At the ML-HSE06 hybrid DFT level, Pb<sub>7</sub>GeO<sub>16</sub> (space group Immm, orthorhombic) shows an estimated band gap of 0.2 eV.
At the ML-r2SCAN with HSE06 band edges level, nitrogen substituting for tungsten in W<sub>2</sub>InCuSe<sub>8</sub> (space group C2/c, monoclinic) (at the allowed chemical potentials that minimize its formation energy) (remark: further charges may be stable) shows a formation energy with Fermi level in mid gap of 3.4 eV.
According to ML-HSE06 + SOC, the In<sub>0.3125</sub>Ga<sub>0.6875</sub>As<sub>0.6875</sub>P<sub>0.3125</sub>/In<sub>0.5</sub>Ga<sub>0.5</sub>As<sub>0.1875</sub>P<sub>0.8125</sub> heterojunction on GaAs(001) (remark: this method failed a lab check) has an electron barrier from the first layer into the second of 0.2 eV.
At the ML-r2SCAN meta-GGA level, SrSbO<sub>2</sub>Cl (space group Cmcm, orthorhombic) shows a mean lattice thermal conductivity with one isotope of each element at 300 K by the Boltzmann equation in r2SCAN of 4 W/(m K).